# Neural-network predictions (not calculations)

ML-r2SCAN + SOC run on CaAl2SiO6 (P1, no. 1) finished: SOC-corrected r2SCAN band gap = 5.6 eV
ML-r2SCAN with HSE06 band edges run on ordered Sn0.875Ge0.125O2 (Immm, no. 71), Cl substituting for O (Cl_O) (remark: further charges may be stable) finished: transition level ε(0/1+) measured down from the CBM = 0.0 eV
ML-r2SCAN+rVV10 shifted to the HSE06 gap run on Tl2ThGeTe4 (P2/m, no. 10) finished: direct-transition absorption onset at α = 1 × 10⁴ cm⁻¹ = 1.7 eV
ML-DFT (r2SCAN) run on Y2Cu5Al5 (Pmmm, no. 47) finished: electronic DOS g(E_F) = 0.28 per eV per atom
ML-r2SCAN+rVV10 run on KNaLi2Ca2Cl8 (Imma, no. 74) finished: 33 component of the elastic stiffness tensor in Voigt notation = 43 GPa
ML-DFT (r2SCAN) run on Ra2YbPaO6 (P-1, no. 2), at T = 300 K finished: four-phonon percentage of the total scattering rate of heat-carrying phonons = 20
ML-r2SCAN+rVV10 run on Pca21 ZrO2(100) on R3m Sb2TeSe2(0001) finished: interface dipole Δ = 0.6 eV
ML-DFT (r2SCAN) run on NaIrCuGa (P-3m1, no. 164) finished: cohesive energy including spin-orbit coupling = 3.7 eV atom⁻¹
ML-hybrid DFT (HSE06) run on silver aluminium sulfide (AgAlS2) (I-42d, no. 122), Ag monovacancy (V_Ag) (remark: further charges may be stable) finished: transition level ε(1−/0) measured down from the CBM = 2.9 eV
ML-DFT (r2SCAN) run on cerium dioxide (CeO2) (I4_1/amd, no. 141) finished: in-plane (ab) electron effective mass = 16 m_0
ML-DFT (r2SCAN) run on Fe2Rh3 (R-3m), neutral Fe vacancy finished: change in net spin moment caused by a single vacancy = 3.04 μ_B
ML-DFT (r2SCAN) run on In2Ag3Sn (C2/c, no. 15) finished: volume-normalised absorption cross-section of a small spherical particle in water over 700–1350 nm = 2.4 μm²/μm³